1. film of P4/mmm TiAlN2(001) [rock salt (100)] on P-3m1 La2O3(01-11): ML-r2SCAN+rVV10 with HSE06 band edges (remark: this method failed a lab check) p-type SBH 4.55 eV
2. Fm-3m ZrN(100) on P42/nmc Zn3P2(001): ML-r2SCAN+rVV10 with HSE06 band edges (remark: this method failed a lab check) p-type SBH 0.47 eV
3. Fm-3m Pt(111) on P63/mmc YSF(10-10): ML-r2SCAN+rVV10 with HSE06 band edges (remark: this method failed a lab check) p-type SBH 1.93 eV
4. Pnma Ru4Si3(001) on P21/c La2Si2O7(001): ML-r2SCAN+rVV10 with HSE06 band edges (remark: this method failed a lab check) p-type SBH 3.91 eV
5. film of P-6m2 NbN(10-10) on Pnma GeSe(100): ML-r2SCAN+rVV10 with HSE06 band edges (remark: this method failed a lab check) p-type SBH 0.06 eV
6. film of Fm-3m Co2MnSi(110) on Fd-3m MgAl2O4(100): ML-r2SCAN+rVV10 with HSE06 band edges (remark: this method failed a lab check) p-type SBH 4.17 eV
7. P-3m1 TiSe2(0001) on F-43m GaSb(110): ML-r2SCAN+rVV10 with HSE06 band edges (remark: this method failed a lab check) p-type SBH -0.18 eV
8. film of Fm-3m Pd(110) on P-43m Cu3VSe4(110), coincidence cell 2: ML-r2SCAN+rVV10 with HSE06 band edges (remark: this method failed a lab check) p-type SBH 0.86 eV